{"formula": "La2ZrO5 (lanthanum zirconium oxide)", "sg": "No. 62", "xc": "ML-r2SCAN shifted to the HSE06 gap", "efficiency of an ideal solar cell 0.5 μm thick by direct absorption [%]": 0.0}